Surrogate-model predictions for possibly hypothetical materials

We ran ML-DFT-r2SCAN on SrPtInGe2 (I-4m2) and found that its density of states at the Fermi level is 0.240 per eV per atom.

We ran ML-DFT-r2SCAN on CuMg2Se3 (P63/mcm) and found that its imaginary part of the relative permittivity at 633 nm is 1.1.

When Zn2(HF2)(PF6)F2 (P-1) is calculated with ML-r²SCAN and r²SCAN+rVV10, the ionic part of the relative permittivity is 3.34.

When Ta4Zn5 (I4/mmm) is calculated with ML-DFT-r2SCAN, the R(450 nm) is 48.6 %.

We ran ML-r²SCAN+rVV10 on Th14Co14Si7Pd5Rh (Cmmm) and found that its Young's modulus E is 131 GPa.

We ran ML-r²SCAN+rVV10 on Fm-3m ScS(100) on C2/m AgGa(001) and found that its contact potential is -1.54 eV.

We ran ML-DFT-r2SCAN on La2Rh2Sb (Immm) and found that its lowest plasmon frequency is 12.5 eV.

When Ca2RhGa6 (C2/m) is calculated with ML-DFT-r2SCAN, the bulk modulus of elasticity is 75 GPa.

When the oxygen self-interstitial in K2Ca6Ge4O15 (P2/c) (in the growth regime where the defect forms most readily) is calculated with ML-r²SCAN with HSE06 band edges (remark: further charges may be stable), the energy of formation for net charge +1 with the electron chemical potential at the VBM is 1.25 eV.

We ran ML-DFT-r2SCAN on Ba2Sr3Ga20Si8Ni3 (P4mm) and found that its product of resistivity and electron mean free path along the least favourable axis is 133 ×10⁻¹⁶ Ω m².

We ran ML-DFT-r2SCAN on Be2TeS (P-4m2) and found that its m*_pol (electron) is 0.363 m₀.

We ran ML-r²SCAN+rVV10 with HSE06 band edges on CaMg2N2(0001) on InGaP2(112) [zincblende (110)] and found that its conduction band step from InGaP2 to CaMg2N2 is 1.49 eV.

When ZrMn2C2 (P-3m1) is calculated with ML-DFT-r2SCAN, the lowest energy among non-FM spin configurations, referenced to FM is 0 meV per magnetic atom.

We ran ML-r²SCAN+rVV10 on CsCdAmTe3 (Cmcm) and found that its lowest plasma frequency ωp is 0.43 eV.

We ran ML-DFT-HSE06 on SrZnAl4O8 (P21) and found that its estimated minimum direct energy gap is 5.67 eV.

We ran ML-DFT-r2SCAN on Pb9SiSb2 (P4/mmm) and found that its colour parameter L* is 90.1.